ML-PBEsol gives AlNbSc2Si2 in P6_3/mmc a modulus of rigidity of 69 GPa.